ML-r2SCAN+rVV10 with HSE06 band edges predicts that a fcc Al(100)/tetragonal Rb2HgO2(110) stack, coincidence cell 3 (remark: this method failed a lab check) has an electron barrier of 0.63 eV.

ML-DFT (r2SCAN) gives BiAsTe glass (atomic ratio Bi:As:Te = 29:12:59) (remark: a learned potential made the glass) a static dielectric constant of 34.9.

ML-DFT (r2SCAN) gives a dilute Ge solute in nickel (Fm-3m) a heat of solution from its element of -0.78 eV.

ML-DFT (r2SCAN) gives La3ScAl2O9 (P-3m1) (at 300 K) an isotopically pure lattice thermal conductivity of 7.0 W/(m K).